# Surrogate-model predictions for real and hypothetical materials (not calculations)

ML-DFT (r2SCAN) run on Ba2SrBN3 (P4/mmm, #123), (110) surface plane, from the bulk band edges finished: ionization potential (IP) = 2.15 eV
ML-r2SCAN with HSE06 band edges run on Pd3B/InGaP2(001) (remark: this method failed a lab check) finished: n-type Schottky barrier = 0.92 eV
ML-r2SCAN+rVV10 run on Ca4PbTe5 (I4/m, #87) finished: effective mass of a hole (m*_h) = 0.51 m0
ML-r2SCAN+U run on Ac9InFe2O18 (P1) finished: E_form = -3.26 eV atom⁻¹
ML-r2SCAN+rVV10 run on B2 YAg(110) deposited on fcc Au(111) (remark: this method failed a lab check) finished: work of separation W_sep = 2.94 J m-2
ML-DFT (r2SCAN) run on IrGa on H-terminated diamond(111) finished: energy per unit interface area = -0.03 J m-2
an ML model of a dielectric-dependent hybrid with spin–orbit coupling run on Sr0.5Ca0.5Hf0.25Sn0.75O3/K0.5Na0.5NbO3 on SrTiO3(001) (remark: this method failed a lab check) finished: conduction band offset (K0.5Na0.5NbO3 relative to Sr0.5Ca0.5Hf0.25Sn0.75O3) = -2.08 eV
ML-r2SCAN+rVV10 run on Cd2Zn2Te3S (C2) finished: estimated E_gap = 1.35 eV
ML-DFT (r2SCAN) run on Zr9LuSn2 (P4/mmm, #123) finished: free-carrier plasma frequency = 2.95 eV
ML-DFT (r2SCAN) run on Pt3Hf on amorphous Al2O3 (remark: a learned potential made the glass) finished: unrelaxed work of adhesion = 1.68 J m-2
ML-DFT (r2SCAN) run on Ti3GaC2 MAX phase, (11-22) surface plane finished: workfunction = 3.76 eV
ML-DFT (r2SCAN) run on fcc Ag, dilute Cu impurity finished: heat of solution with respect to the pure elemental solute = 0.42 eV